Neural-network predictions for real and hypothetical materials (not first-principles results).

Formula & Space group & Method & Total integrated IR intensity [km/mol] \\
\hline
erbium silver oxide (ErAgO$_2$) & I4$_1$md, #109 & ML-r²SCAN & 2620 \\
calcium magnesium oxide (CaMgO$_2$) & Pmmn, #59 & ML-r²SCAN & 2795 \\
Pr2CF2 & P-3m1 & ML-r²SCAN & 5934 \\
lutetium tantalum oxide (LuTaO$_4$) & Pnc2, #30 & ML-r²SCAN & 6635 \\
indium cobalt oxide (In$_2$CoO$_6$) & P6$_3$mc, #186 & ML-r2SCAN+U+rVV10 and r2SCAN+U & 7054 \\
Na3Fe2Br9 & P63/mmc & ML-r2SCAN+U+rVV10 and HSE06 & 1698 \\
Cl1 F3 Rb1 Y1 & I$\bar{4}$2m, #121 & ML-r²SCAN & 1408 \\
gold aluminum chromium oxide (AuAlCr$_4$O$_8$) & F$\bar{4}$3m, #216 & ML-r2SCAN and HSE06 & 10951 \\
As1 Nb1 O4 & P2$_1$/c, #14 & ML-PBEsol+U & 9807 \\
Rb2Sn2S5 & C2/c & ML-r2SCAN+rVV10 and r2SCAN & 2365 \\
Lu4 O9 P2 Se3 & Amm2, #38 & ML-r²SCAN & 12368 \\
B2 Bi1 Ga1 O6 & C2, #5 & ML-r²SCAN & 8965 \\
B1 Ge1 Mn1 O5 & P$\bar{1}$, #2 & ML-r2SCAN+U and HSE06 & 8165 \\
As4 Bi1 Ir3 Se12 & R3m, #160 & ML-r2SCAN+rVV10 and r2SCAN & 5104 \\
barium platinum iodide (Ba$_2$PtI$_2$) & R$\bar{3}$m, #166 & ML-r²SCAN & 494 \\
SrGdCl5 & C2/c & ML-r2SCAN+rVV10 and HSE06 & 1278 \\
samarium titanium niobium oxide (SmTiNbO$_6$) & C2, #5 & ML-r²SCAN & 12385 \\
Cs1 O6 Sb1 Ti2 & C2, #5 & ML-r²SCAN & 9825 \\
zinc oxide (ZnO$_2$) & P6$_3$mc, #186 & ML-r2SCAN+U+rVV10 and r2SCAN+U & 888 \\
clinopyroxene CaMgGe$_2$O$_6$ & - & ML-r²SCAN & 6032 \\
CdSnSbP & I212121 & ML-r2SCAN+rVV10 and r2SCAN & 886 \\
Na4As2Pd2SeS9 & P-1 & ML-r2SCAN+rVV10 and r2SCAN & 3106 \\
MgSn2O5 & Cmcm & ML-r²SCAN & 5133 \\
O12 Sc2 Se3 & C2/c, #15 & ML-r²SCAN & 13899 \\
H1 Li1 Nd2 O3 & Immm, #71 & ML-r²SCAN & 7549 \\
strontium magnesium bromide (Sr$_6$Mg$_7$Br$_{26}$) & Immm, #71 & ML-r²SCAN & 4923 \\
Be2 H2 K1 P1 & Cmcm, #63 & ML-r2SCAN and HSE06 & 4702 \\
BaAlGeH & P3m1 & ML-r²SCAN & 6218 \\
Mg2B3O8 & P63mc & ML-r2SCAN+U and HSE06 & 10780 \\
copper zinc plutonium oxide (CuZnPu$_2$O$_8$) & Cmmm, #65 & ML-r2SCAN+U and HSE06 & 10989 \\
Ge1 Se4 Sn3 & Pm, #6 & ML-r2SCAN+rVV10 and r2SCAN & 3112 \\
Gd1 O5 Si1 Ti1 & P$\bar{1}$, #2 & ML-r2SCAN+U and HSE06 & 7679 \\